We used a machine-learned model to estimate what the named method would give for every value below; these are not calculations or measurements. Some random noise has been added.

The surrogate r2SCAN result for the interfacial work of separation (both surfaces relaxed, impurity retained by the one that binds it more strongly) of the interface between Nb (110) and NbB (111) containing 2.4 fluorine atoms per square nanometre (remark: not checked against measurements) is 3.4 J/m^2.
Turning to a single sulfur atom replacing Si at the plane of contact between ScNi2Ga and Si (100) (remark: an idealized interface), the surrogate r2SCAN segregation energy (energy change on moving the dopant from inside the semiconductor to its most stable interface site) amounts to -2.9 eV.
The surrogate HSE06 functional places the binding energy (positive if they attract) (between neutral defects) for an Y–Bi defect pair (Y_Si–Bi_Si) in zincblende Si₀.₅Ge₀.₅ (ordered alloy) at 1.13 eV.
The Eb (positive = bound) for neutral pair from neutral constituents obtained with surrogate HSE06 for the As-Li pair (As_In–Li_i) in bixbyite indium oxide is about 0.3 eV.
The E_b (positive if bound) for neutral pair from neutral constituents that surrogate HSE06 assigns to a N_{Te}-Si_{Zn} pair in zinc telluride (F4̄3m) is 2.5 eV.
For a-Hf0.7Al0.3O1.59N0.18 on SiGe (100) with tin on the Si sublattice at the interface (remark: an idealized interface; a learned potential made the glass), the dopant segregation energy (positive if the dopant prefers the semiconductor interior to every interface site) expected from surrogate r2SCAN is -0.3 eV.
